Estimates from a network trained on simulations for materials that may not exist.

Compound  Functional  Remark  Result
interface of Zn0.125Cd0.875S0.125Se0.875 with Hg0.1875Zn0.8125Se0.8125Te0.1875 (substrate: InP(001))  ML-HSE06 + spin-orbit coupling  this method failed a lab check  Ec(Hg0.1875Zn0.8125Se0.8125Te0.1875) - Ec(Zn0.125Cd0.875S0.125Se0.875) 0.31 eV
interface of AlGaSb (Al content 62.5%) with InGaSb (In content 31.25%) (substrate: InAs(001))  ML-HSE06 + spin-orbit coupling  this method failed a lab check  Ec(In0.3125Ga0.6875Sb) - Ec(Al0.625Ga0.375Sb) -0.53 eV
In0.25Ga0.75Sb/AlSb on GaAs(001)  ML-HSE06 + spin-orbit coupling  this method failed a lab check  Ec(AlSb) - Ec(In0.25Ga0.75Sb) -0.06 eV
interface of InGaSb (In content 12.5%) with In0.8125Al0.1875As0.9375Sb0.0625 (substrate: GaAs(001))  ML-HSE06 + spin-orbit coupling  this method failed a lab check  Ec(In0.8125Al0.1875As0.9375Sb0.0625) - Ec(In0.125Ga0.875Sb) -0.39 eV
interface of InAsP (P content 37.5%) with In0.9375Al0.0625As0.3125Sb0.6875 (substrate: In0.75Al0.25As(001))  ML-HSE06 + spin-orbit coupling  this method failed a lab check  Ec(In0.9375Al0.0625As0.3125Sb0.6875) - Ec(InAs0.625P0.375) 0.31 eV
interface of SiGe (Ge content 21.875%) with In0.0625Al0.5625Ga0.375As0.3125P0.6875 (substrate: Al0.625Ga0.375P(110))  ML-HSE06 + spin-orbit coupling  this method failed a lab check  Ec(In0.0625Al0.5625Ga0.375As0.3125P0.6875) - Ec(Si0.78125Ge0.21875) 0.11 eV
interface of SiGe (Ge content 3.125%) with InGaP (In content 25%) (substrate: Si(001))  ML-HSE06 + spin-orbit coupling  this method failed a lab check  Ec(In0.25Ga0.75P) - Ec(Si0.96875Ge0.03125) 0.46 eV
interface of ZnMgS (Zn content 6.25%) with InAsP (P content 75%) (substrate: InP(001))  ML-HSE06 + spin-orbit coupling  this method failed a lab check  Ec(InAs0.25P0.75) - Ec(Zn0.0625Mg0.9375S) -0.99 eV